Surrogate-model predictions

At the estimated r2SCAN+rVV10 level, LiPb(01-12) (R-3m)/SrTiO3(110) (Pm-3m) (remark: this method failed a lab check: work of separation) shows a work of separation per unit area of 0.95 J m-2. At the estimated r2SCAN+rVV10 level, Fm-3m ThN(100) on P63/mmc Re(0001) shows a work of separation per unit area of 2.92 J m-2. At the estimated r2SCAN+rVV10 level, P42/mnm NiF2(100) on R-3m CuRhO2(10-14) shows a work of separation per unit area of 1.5 J m-2. According to estimated r2SCAN+rVV10, CuSe2(010) (Pnnm)/HfO2(111) (Fm-3m) (remark: this method failed a lab check: work of separation) has a work of separation per unit area of 0.29 J m-2. At the estimated r2SCAN+rVV10 level, Pm-3m FeRh(100) on P21/c Ba2TiO4(010) (remark: this method failed a lab check: work of separation) shows a work of separation per unit area of 0.79 J m-2. At the estimated r2SCAN+rVV10 level, ScPt3(111) (Pm-3m)/AlGaN2(100) (Pmc21) [wurtzite (11-20)] (remark: this method failed a lab check: work of separation) shows a work of separation per unit area of 2.48 J m-2. According to estimated r2SCAN+rVV10, C(0001) (P63/mmc)/ZrO2(110) (P21/c) (remark: this method failed a lab check: work of separation) has a work of separation per unit area of 0.41 J m-2. According to estimated r2SCAN+rVV10, Ba4Sb2O(001) (I4/mmm)/CaTiO3(010) (Pnma) has a work of separation per unit area of 0.96 J m-2. According to estimated r2SCAN+rVV10, Pnma Cr3C(011) on Pm-3m LuMg(100) has a work of separation per unit area of 3.89 J m-2. According to estimated r2SCAN+rVV10, Cmcm CaTi2O4(001) on P63/mmc Co(10-10) has a work of separation per unit area of 2.27 J m-2. According to estimated r2SCAN+rVV10, Ce(111) bonded to tungsten carbide-type MoC(10−10) (remark: this method has passed no lab check, and failed one on pairs that react) has an interface separation energy of 4.36 J m-2. According to estimated r2SCAN+rVV10, TiO2(101) (I41/amd)/HfO2(210) (Pca21) has a work of separation per unit area of 1.52 J m-2. At the estimated r2SCAN+rVV10 level, HoS(100) (Fm-3m)/La(0001) (P63/mmc) shows a work of separation per unit area of 1.42 J m-2. According to estimated r2SCAN+rVV10, ZnTe(111)B (F-43m)/Ge2Sb2Te5(0001) (P-3m1) has a work of separation per unit area of 0.36 J m-2. According to estimated r2SCAN+rVV10, Ti6Ge5(010) (Ibam)/LaAlO3(11-20) (R-3c) (remark: this method failed a lab check: work of separation) has a work of separation per unit area of 2.38 J m-2. At the estimated r2SCAN+rVV10 level, Pb(111) (Fm-3m)/ZnGeP2(101) (I-42d) (remark: this method failed a lab check: work of separation) shows a work of separation per unit area of 0.95 J m-2. At the estimated r2SCAN+rVV10 level, W(111) (Im-3m)/MgAu(100) (Pm-3m) shows a work of separation per unit area of 3.29 J m-2. According to estimated r2SCAN+rVV10, Ti(0001) bonded to rock salt-type NaCl(001) (remark: this method failed a lab check: a work of adhesion's change between two substrates) has an interface separation energy of 0.55 J m-2. At the estimated r2SCAN+rVV10 level, Cd(10-10) (P63/mmc)/Ni5Ge3(100) (C2) shows a work of separation per unit area of 2.35 J m-2. According to estimated r2SCAN+rVV10, I4/mcm W5Si3(101) on C2/c Ta2O5(100) (remark: this method failed a lab check: work of separation) has a work of separation per unit area of 1.85 J m-2. According to estimated r2SCAN+rVV10, P-421c Pd4Se(001) on P-31m PbSb2O6(10-12) (remark: this method failed a lab check: work of separation) has a work of separation per unit area of 1.68 J m-2. At the estimated r2SCAN+rVV10 level, Ti5Te4(110) (I4/m)/Yb(100) (Fm-3m) shows a work of separation per unit area of 1.35 J m-2. At the estimated r2SCAN+rVV10 level, I4/mmm Sr3Ti2O7(001) on P-4m2 AlInP2(100) [zincblende (110)] shows a work of separation per unit area of 1.07 J m-2. According to estimated r2SCAN+rVV10, P4/mmm TiAl(110) on P63/mmc Cd(0001) has a work of separation per unit area of 1.79 J m-2. According to estimated r2SCAN+rVV10, I4/mmm TiGa3(001) on Fm-3m Pt(100) has a work of separation per unit area of 4.8 J m-2. According to estimated r2SCAN+rVV10, LaZn(110) (Pm-3m)/TbAs(100) (Fm-3m) has a work of separation per unit area of 1.7 J m-2. At the estimated r2SCAN+rVV10 level, Sb2Te3(0001) (R-3m)/RuP2(001) (Pnnm) shows a work of separation per unit area of 1.02 J m-2. According to estimated r2SCAN+rVV10, Ag2SeO4(001) (Fddd)/RbTmO2(0001) (R-3m) has a work of separation per unit area of 0.52 J m-2. According to estimated r2SCAN+rVV10, MgTi2O5(110) (Cmcm)/MgCN2(01-12) (R-3m) has a work of separation per unit area of 1.43 J m-2. At the estimated r2SCAN+rVV10 level, Ti2N(210) (P42/mnm)/Ru(10-10) (P63/mmc) shows a work of separation per unit area of 4.96 J m-2. At the estimated r2SCAN+rVV10 level, RuAl(111) (Pm-3m)/Cs2PbCl6(110) (Fm-3m) (remark: this method failed a lab check: work of separation) shows a work of separation per unit area of 1.63 J m-2. According to estimated r2SCAN+rVV10, P42/mnm RuO2(110) on P212121 KAs(001) (remark: this method failed a lab check: work of separation) has a work of separation per unit area of 1.11 J m-2.